Output of a DFT surrogate for real and hypothetical materials

At the ML-r2SCAN level, a dilute Sc solute in Fe (space group I-43m) shows a heat of solution from its element of 0.4 eV.

At the ML-r2SCAN level, a dilute Ge impurity in Sc (scandium) (space group P63/mmc) shows a heat of solution from its element of -1.6 eV.

At the ML-r2SCAN level, a dilute P solute in Cu (space group Fm-3m) shows a heat of solution from its element of 0.2 eV.

According to ML-r2SCAN, a dilute Nb impurity in Al (aluminum) (space group P6/mmm) has a heat of solution from its element of -1.0 eV.

According to ML-r2SCAN, a dilute Pd impurity in Mn (manganese) (space group P6/mmm) has a heat of solution from its element of -0.7 eV.

According to ML-r2SCAN, a dilute Ir impurity in bct indium has a heat of solution from its element of 0.8 eV.